formula  symmetry  case  theory  remark  result
CuAlS2(103) (I-42d) with an Au(111) (Fm-3m) overlayer  -  -  ML-r²SCAN+rVV10 with HSE06 band edges  this method failed a lab check  electron injection barrier 2.1 eV
Al2O3-La2O3-SrO glass (28.8 mol% La2O3 and 19.8 mol% SrO, balance Al2O3)  -  -  ML-r²SCAN with HSE06's shift  a learned potential made the glass; this method failed a lab check  estimated Tauc gap 5.7 eV
amorphous SiO2/HfO2 with a mixed-oxide dipole layer (75% Ag, 25% Lu)  -  -  ML-r2SCAN meta-GGA  a learned potential made the glass; this method failed a lab check; the HfO2 is largely crystalline  shift in threshold voltage -0.87 V
Ga2AsP(110) covered by WIr3  -  -  ML-r2SCAN meta-GGA  -  interfacial energy σ 1.2 J m⁻²
B0.8W0.2O1.8 glass  -  -  ML-r²SCAN+rVV10  a learned potential made the glass  material density 3.1 g/cm^3
Ti2ZrGe3  Pnma  (001) surface  ML-r2SCAN meta-GGA  -  electron work function 4.1 eV
amorphous Ga12Si19Te69  -  -  ML-r²SCAN+D3  a learned potential made the glass  estimated band gap excluding tail states 1.2 eV
Sr3Be2O2N2  R-3m  -  ML-HSE06 hybrid DFT  without LO-TO splitting  highest Γ-point phonon frequency 1168 1/cm
Ni2As  Cmc21  -  ML-r2SCAN meta-GGA  -  ρ(300 K) 51 μΩ cm
Sb51Se6Si9Te34 glass  -  -  ML-r²SCAN+rVV10  a learned potential made the glass  per-atom formation energy 0.0 eV/atom
SiO2-TiO2-Al2O3 glass (26.4 mol% TiO2 and 9.9 mol% Al2O3, balance SiO2)  -  -  an ML model of a learned potential  -  mass density ρ_m 2.5 g/cm^3
MoS2(0001) (P63/mmc)/ZrCl2(0001) (R3m) stack  -  -  ML-r²SCAN+rVV10 with HSE06 band edges  -  valence band lineup (film measured from the substrate) -0.9 eV
Fr3Cu2Cl7  I-43m  -  ML-r²SCAN+rVV10  -  electron effective mass 4 m_0
GdSi2 on β-Ga2O3(-201)  -  -  ML-r²SCAN with HSE06 band edges  this method failed a lab check; 4f levels left out  electron injection barrier -0.2 eV
Br4 Ge1 Rb2  Pnma, no. 62  -  ML-G0W0 with spin-orbit coupling  -  estimated E_gap 5.2 eV
AlGaSb2(001) covered by OsO2  -  -  ML-r2SCAN meta-GGA  -  interfacial energy σ -3.8 J m⁻²